Rough figures, taken from calculations and perturbed at random

When the complex formed by a substitutional Sc impurity at the Mg site and a substitutional B impurity at the Mg site in MgO [Fm-3m] is calculated with approximate HSE06, the (0/-1) acceptor level above the valence band is 5.77 eV.

When a vacancy of O next to a vacancy of Sn in rutile SnO2 [P42/mnm] is calculated with approximate HSE06 (remark: v_O–v_Sn can rearrange into a lower defect; v_Sn can rearrange into a lower defect), the pairing energy for (V_O-V_Sn)[-2] from V_O[+1] + V_Sn[-3] (positive = bound) is 4.63 eV.

When the complex formed by a substitutional Ga impurity at the Ge site and a substitutional Al impurity at the Ge site in rutile GeO2 [P42/mnm] is calculated with approximate HSE06, the pairing energy for Fermi energy at the conduction band edge (positive = bound) is -0.41 eV.

We ran approximate HSE06 on interstitial C in diamond (C) and found that its (-1/-2) double acceptor level below the conduction band is -0.37 eV.

When Ga on Zn's site next to W on In's site in InGaZnO4 [P2/m] (an ordered alloy) is calculated with approximate HSE06, the pairing energy for (Ga_Zn-W_In)[+2] from Ga_Zn[+1] + W_In[+1] (positive = bound) is -0.28 eV.

When Zn migration by the interstitial mechanism in WS2 [P63/mmc] (bulk 2H, charge +2) is calculated with approximate HSE06, the migration barrier in the (0 0 1) plane is 0.35 eV.

We ran approximate HSE06 on the complex formed by an interstitial F atom and a substitutional Si impurity at the Ga site in wurtzite GaN [P63mc] (remark: F_i can rearrange into a lower defect) and found that its pairing energy for neutral defects (positive = bound) is 3.38 eV.

We ran approximate HSE06 on Pt on Si's site in diamond cubic Si [Fd-3m] and found that its (+1/0) donor level above the valence band is 0.49 eV.

We ran approximate HSE06 on the complex formed by interstitial C and a C antisite on the Si site in 4H-SiC and found that its (+2/+1) double donor level below the conduction band is 1.94 eV.

When the complex formed by a P vacancy and a substitutional S impurity at the P site in zinc blende InP is calculated with approximate HSE06 (remark: the host may rearrange around S_P–v_P(0)), the pairing energy for (S_P-V_P)[0] from S_P[+1] + V_P[-1] (positive = bound) is 0.32 eV.

When the complex formed by a substitutional Zr impurity at the Al site and a substitutional Ca impurity at the Al site in α-Al2O3 is calculated with approximate HSE06, the pairing energy for (Ca_Al-Zr_Al)[-2] from Ca_Al[-1] + Zr_Al[-1] (positive = bound) is -0.36 eV.

We ran approximate HSE06 on the complex formed by an interstitial H atom and a substitutional Sr impurity at the Hf site in HfZrO4 [Pc] (an ordered alloy) (remark: the host may rearrange around Sr_Hf–H_i(+2); the host may rearrange around Sr_Hf–H_i(+1)) and found that its (+2/+1) double donor level above the valence band is 0.12 eV.

We ran approximate r2SCAN on Hf interstitial migration in SiGe [F-43m] (ordered zinc-blende, q=0, unpaired electrons: 2) (remark: If the spin changes on the way, to 0 unpaired electrons, the barrier in HSE06 could be as low as 1.75 eV) and found that its migration energy (Em) for three-dimensional transport is 1.73 eV.

When the complex formed by a substitutional Ca impurity at the Zr site and a substitutional Al impurity at the Zr site in m-ZrO2 is calculated with approximate HSE06 (remark: the host may rearrange around Al_Zr–Ca_Zr(+1); a lower state of Al_Zr–Ca_Zr(+1) may be missing; the host may rearrange around Al_Zr–Ca_Zr(0)), the (+1/0) donor level below the conduction band is 4.54 eV.

We ran approximate HSE06 on the complex formed by an interstitial H atom and a substitutional Si impurity at the B site in hexagonal BN and found that its pairing energy for (Si_B-H_i)[+2] from Si_B[+1] + H_i[+1] (positive = bound) is -0.58 eV.

When Hf on Si's site next to N on O's site in alpha-quartz SiO2 [P3221] is calculated with approximate HSE06, the pairing energy for Fermi energy at mid-gap (positive = bound) is 0.05 eV.

We ran approximate HSE06 on H interstitial migration in Ge [Fd-3m] (diamond-cubic, q=+1) and found that its migration energy (Em) for three-dimensional transport is 0.01 eV.

When the complex formed by an interstitial H atom and a substitutional F impurity at the O site in bixbyite In2O3 is calculated with approximate HSE06, the pairing energy for (F_O-H_i)[+2] from F_O[+1] + H_i[+1] (positive = bound) is -0.4 eV.

When the complex formed by a substitutional Si impurity at the Ga site and a substitutional N impurity at the O site in β-Ga2O3 is calculated with approximate HSE06, the pairing energy for (N_O-Si_Ga)[+1] from N_O[0] + Si_Ga[+1] (positive = bound) is -0.81 eV.

We ran approximate HSE06 on the complex formed by an interstitial H atom and a substitutional Si impurity at the Y site in cubic Y2O3 and found that its pairing energy for (Si_Y-H_i)[+2] from Si_Y[+1] + H_i[+1] (positive = bound) is 0.75 eV.

When the complex formed by a substitutional N impurity at the O site and a substitutional N impurity at the O site in monoclinic HfO2 is calculated with approximate HSE06, the pairing energy for (N_O-N_O)[+3] from N_O[+1] + N_O[+2] (positive = bound) is 3.53 eV.

We ran approximate HSE06 on the complex formed by an interstitial H atom and a substitutional Cl impurity at the Se site in 2H-WSe2 and found that its (+2/+1) double donor level above the valence band is 0.72 eV.

We ran approximate HSE06 on the complex formed by a substitutional Zr impurity at the Al site and a substitutional Zn impurity at the Al site in wurtzite AlN and found that its pairing energy for Fermi energy at the valence band edge (positive = bound) is 0.05 eV.

We ran approximate HSE06 on the complex formed by an interstitial H atom and a Sc vacancy in cubic Sc2O3 [Ia-3] and found that its (-2/-4) transition level below the conduction band is -0.06 eV.

We ran approximate HSE06 on the complex formed by a Hf vacancy and a substitutional Ti impurity at the Hf site in HfSiO4 [I41/amd] (remark: the host may rearrange around Ti_Hf–v_Hf(+2); the host may rearrange around v_Hf(+2)) and found that its pairing energy for (Ti_Hf-V_Hf)[+2] from Ti_Hf[0] + V_Hf[+2] (positive = bound) is 0.62 eV.

When Ta migration by the interstitial mechanism in TiO2 [I41/amd] (anatase, charge +5) is calculated with approximate HSE06 (remark: In r2SCAN a form with the displaced host atom further from the guest, or the host further rearranged, lies up to 0.3 eV below the lowest compact form), the migration energy (Em) for three-dimensional transport is 2.11 eV.

We ran approximate HSE06 on the complex formed by a substitutional Nb impurity at the Mo site and a substitutional Cl impurity at the S site in 2H-MoS2 and found that its pairing energy for (Cl_S-Nb_Mo)[-1] from Cl_S[0] + Nb_Mo[-1] (positive = bound) is 0.15 eV.

When Mg interstitial migration in ZrSiO4 [I41/amd] (zircon-type, q=+2) is calculated with approximate r2SCAN, the migration energy along [0 0 1] is 0.11 eV.

We ran approximate r2SCAN on Pd migration by the vacancy mechanism in Ti [P63/mmc] (hcp, on Ti's site, paired with a vacancy of Ti) and found that its migration barrier in the (0 0 1) plane is 0.7 eV.

We ran approximate HSE06 on a tellurium divacancy in zinc blende CdTe and found that its (+2/0) transition level above the valence band is 1.38 eV.

We ran approximate HSE06 on V_Ga-mediated Be_Ga diffusion in GaAs [F-43m] (zinc-blende, q=-4) (remark: The guest and the vacancy have formal charges of one sign, so they may repel, and be kept together only by the definition) and found that its migration energy (Em) for three-dimensional transport is 1.54 eV.

We ran approximate HSE06 on the complex formed by an O vacancy and a substitutional N impurity at the O site in hexagonal La2O3 (remark: the host may rearrange around N_O–v_O(+8); N_O–v_O(+8) may not be converged; N_O–v_O(+7) has rearranged away from the named sites; N_O–v_O(+7) may not be converged; a level of N_O–v_O may be missing) and found that its (+8/+7) transition level above the valence band is 0.46 eV.